However they are worded, all statements below give machine-learned estimates of the named method's results, not calculations or measurements. Some random noise has been added.

Density functional theory with ML-estimated r²SCAN+rVV10 puts the relaxed work of separation for a film of Rh(111) on KTaO3(110) (cubic perovskite structure) with a sheet density of 3.0e14 F atoms per cm² at the interface (remark: this method failed a lab check: a work of adhesion's change between two substrates) at about 1.9 J m-2.
Entry for a native oxygen interstitial complexed with an interstitial niobium atom in hexagonal La₂O₃: ML-estimated HSE06 binding energy of the complex for neutral defects (> 0 is attractive) = 4.1 eV.
Result for the Ag3Sn/Si(001) interface with the Ru_i defect (remark: an idealized interface), ML-estimated r2SCAN level, bulk-to-interface transfer energy (dopant energy at the best interface site minus that in the semiconductor): -1.5 eV.
Density functional theory with ML-estimated HSE06 puts the binding energy (energy released when two neutral defects form a neutral pair) for the Al adatom with an adsorbed W atom as its nearest neighbour in single-layer MoS2 at 0.22 eV.
Within the ML-estimated HSE06 approximation, the association energy for neutral defects (energy released on pairing) for Na on Sc's site next to interstitial Co in cubic Sc2O3 (Ia-3) takes the value 5.8 eV.
In this work, the binding energy (neutral pair from neutral constituents, > 0 is attractive) for O on Te's site next to interstitial Pd in ZnTe (F-43m) at the ML-estimated HSE06 level is 0.9 eV.
As for H on Si's site next to S on Ge's site in zinc-blende SiGe (F-43m, an ordered alloy), the binding energy E_b for neutral defects (energy cost of separating the pair) with ML-estimated HSE06 comes out at about 3.00 eV.
Entry for the B-on-Si substitution placed at the Pd-on-Si(001) interface (remark: an idealized interface): ML-estimated r2SCAN best-site segregation energy (interface minus semiconductor interior) = -1.2 eV.
For the Ru(0001)-on-B-terminated ZrB2(0001) (aluminium diboride structure) interface carrying H at a coverage of 2/3 ML (remark: this method has passed no lab check, and failed one on pairs that react), the work of separation at the ML-estimated r²SCAN+rVV10 level of theory is about 2.1 J m-2.
The best-site segregation energy that ML-estimated r2SCAN assigns to Sb occupying one Si site at the interface of Si(110) with an overlayer of Pb (fcc) (remark: an idealized interface) is -1.39 eV.
Question: For the Cu interstitial at the interface that Ge(111) forms with CoSi2 (remark: an idealized interface), what is the segregation energy (dopant energy at the best interface site minus that inside the semiconductor) in ML-estimated r2SCAN? Answer: about -0.69 eV.
The value we adopt for the ML-estimated r2SCAN solute segregation energy (energy with the dopant at its preferred interface site less that with it in the semiconductor) of the Zr_i defect at the interface of Ge(001) with an overlayer of YSn3 (remark: an idealized interface) is -2.28 eV.
The ML-estimated r2SCAN value of the relaxed interfacial work of separation for Li(110) in contact with HfC(110) (rock salt structure) across an interface containing O at an areal density of 12.1 nm^-2 (remark: not checked against measurements) is 1.8 J m-2.
In the ML-estimated HSE06 description of the S$_{\mathrm{N}}$–Bi$_{\mathrm{Si}}$ center in β-Si$_3$N$_4$, the pairing energy for neutral defects (energy released on pairing) is about 3.3 eV.
Property: defect-defect binding energy; system: a pair of adjacent defects in single-layer WSe2 comprising the Pd adatom and substitutional Hf on the W site (remark: all defects neutral); ML-estimated HSE06 value: 2.22 eV.
Q: What is the ML-estimated r2SCAN minimum segregation energy (interface minus semiconductor interior, at the most favourable site) for Nb at an interstitial site sitting between the Al2O3 film and the Si(001) surface (remark: an idealized interface; a learned potential made the glass)? A: about -0.1 eV.
Estimated segregation energy (best interface site versus semiconductor bulk, negative values favour pile-up) for Sc2Pt on Si(111) with the Cl interstitial at the interface (remark: an idealized interface) (ML-estimated r2SCAN): -4.31 eV.
The table lists the ML-estimated HSE06 E_bind (neutral pair from neutral constituents, energy cost of separating the pair) for C on Si's site next to Li on Si's site in diamond cubic Si (Fd-3m) as about 1.3 eV.
